All results below come from a machine-learned surrogate that estimates what the named method would give; none is a calculation or measurement. Some random noise has been added.

The estimated HSE06 functional places the neutral complex binding energy for a pair of adjacent defects in monolayer MoSe2 comprising an extra Ti atom on the monolayer and a single Mn adatom at 2.3 eV.
The entry for Hf(0001) bonded to polar orthorhombic hafnia-type ZrO2(210) with Mg at a coverage of 0.58 ML in between (remark: this method failed a lab check: a work of adhesion's change between two substrates) records the estimated r2SCAN+rVV10 impurity-modified work of separation as 2.0 J/m².
Entry for RuAl(110) bonded to MnP-type NiGe(011) with 1.3e15 B atoms per square centimetre in between (remark: not checked against measurements): estimated r2SCAN work of separation after relaxation = 2.47 J/m².
According to estimated HSE06, the pair binding energy for a defect pair in BN (F-43m) with P at a site normally held by N next to an extra Co atom between lattice sites (remark: all defects neutral) equals 1.4 eV.
System: a single Li interstitial placed at the NiSi-on-Ge(110) interface (remark: an idealized interface); functional: estimated r2SCAN; best-site segregation energy: about -0.9 eV.
The estimated r2SCAN+rVV10 data give the work of separation (relaxed separated slabs minus the joined interface, per unit area, with the impurity on its preferred side) for the Sb(0001)/tugarinovite-type WO2(111) boundary decorated with a sheet density of 6.4e14 S atoms per cm² (remark: this method has passed no lab check, and failed one on pairs that react) as 0.6 J/m².
According to estimated HSE06, the neutral-state binding energy for one Se atom in place of a host Si atom with interstitial Cl as its nearest neighbour in silicon equals 1.3 eV.
Based on estimated HSE06, the binding energy (neutral pair relative to its separate neutral parts, positive if bound) for Y on the In sublattice as a nearest neighbour of interstitial Au in In2O3 (Ia-3) is estimated at 0.00 eV.
For the Y(0001)/YF3(010) (β-YF3 structure) junction incorporating B at an areal density of 8.1 nm^-2 (remark: not checked against measurements), the relaxed separation work (lower of the values for leaving the impurity on the film or on the substrate) at the estimated r2SCAN level of theory is 0.9 J/m2.
